Surrogate-model predictions

According to estimated HSE06, a single Si atom replacing O directly beside the Cu_i defect in monoclinic HfO2 has a binding energy, neutral complex from neutral partners of 3.13 eV.
According to ML-predicted HSE06, a nearest-neighbor pair of chlorine on the nitrogen site and calcium substituting for gallium in wurtzite GaN has a binding energy with the Fermi level at the conduction band's bottom of 1 eV.
At the surrogate HSE06 level, a pair made of a nickel interstitial defect and a vanadium interstitial defect in diamond cubic Si [#227] shows an association energy for (Ni_i–vanadium_i)[+1] formed from Ni_i[0] + vanadium_i[+1] (positive = bound) of 0.33 eV.
At the ML-HSE06 level, N on O's site next to Te on O's site in bixbyite In2O3 [Ia-3] shows a pair binding energy (N_O(+2) + Te_O(+2) → N_O–Te_O(+4)) of 0.53 eV.